Machine-learning estimates, not calculations

According to ML-estimated r2SCAN+rVV10, a Pm-3m TmIn3 (110)/P21/m HfS3 (001) stack (remark: this method failed a lab check: work of separation) has a work of interfacial separation of 1.35 J/m².
At the ML-estimated r2SCAN+rVV10 level, Pnma Ni3B(010) on Pm-3m KMgH3(110) (remark: this method failed a lab check: work of separation) shows a work of interfacial separation of 2.11 J/m².
According to ML-estimated r2SCAN+rVV10, a R-3m PdCoO2 (01-15)/Pm-3m TiRu (100) stack has a work of interfacial separation of 4.8 J/m².
At the ML-estimated r2SCAN+rVV10 level, Ga(010) on TiO2(101) (anatase structure) (remark: this method failed a lab check: a work of adhesion's change between two substrates) shows a work of separation (WoS) of 0.58 J/m².
According to ML-estimated r2SCAN+rVV10, I4/mcm W2B(001) on Fm-3m RbF(100) (remark: this method failed a lab check: work of separation) has a work of interfacial separation of 0.52 J/m².
At the ML-estimated r2SCAN+rVV10 level, a P213 RhSi (110)/R-3c AlF3 (10-14) stack (remark: this method failed a lab check: work of separation) shows a work of interfacial separation of 0.52 J/m².
According to ML-estimated r2SCAN+rVV10, a Fm-3m TiC (100)/Cmcm HfGe2 (021) stack has a work of interfacial separation of 1.84 J/m².
At the ML-estimated r2SCAN+rVV10 level, a P6/mmm YGa2 (10-11)/Pm-3m NdHg (100) stack shows a work of interfacial separation of 2.05 J/m².